Estimates, from a fitted model

# ML-estimated coefficient of thermal conductivity [W/m·K]; ML-estimated formation enthalpy [eV/atom]
K3Nd2Br9, 0.55, -2.2
cesium tetragermanate, 2.62, -2.0
Ti0.17Al0.83N, 9.9, -1.6
erbium disilicide, 27.8, -0.56
CeSbTe2O, 0.73, -1.6
PNaK2O4, 1.27, -2.5
Rb6Er3Al2Ag9F30, 0.68, -2.8
Be0.39SeZn0.61, 5.9, -0.9